formula; symmetry; functional; plasma energy ħω_p [eV]
LaPt₃P; #6; ML-r2SCAN meta-GGA; 3.06
V2Ni8MoW; P4/mmm; ML-r2SCAN meta-GGA; 3.87
Sr₄La₆Lu₃OsN₈; #14; ML-r2SCAN meta-GGA; 1.45
Y₂Pd₂Al; #15; ML-r2SCAN meta-GGA; 2.97
Ir₂NbTe₆; #12; ML-r²SCAN+rVV10; 1.91
Ba₂Sr₂Mg₃Al₄Au₂; #63; ML-r2SCAN meta-GGA; 2.63
Ca₆P₆Ru₂Au; #1; ML-r²SCAN+rVV10; 1.72
Ti₆BiB₂IrPd₃; #51; ML-r2SCAN meta-GGA; 2.49
Zr₄PdAg; #191; ML-r2SCAN meta-GGA; 3.62
VGaBa₆; #123; ML-r2SCAN meta-GGA; 1.52
TiPd₆In₅; #53; ML-r2SCAN meta-GGA; 3.73
Sr4La8Ga2Si9Sn; P4/mmm; ML-r2SCAN meta-GGA; 1.95
Ta₃V₂Ga₃Re; #5; ML-r2SCAN meta-GGA; 2.19
Zr3TiSn; P21/c; ML-r2SCAN meta-GGA; 1.61
HfPtSi₂; #63; ML-r2SCAN meta-GGA; 3.51
Sc20Mn3Co12Ag6P8; Cm; ML-r2SCAN meta-GGA; 1.48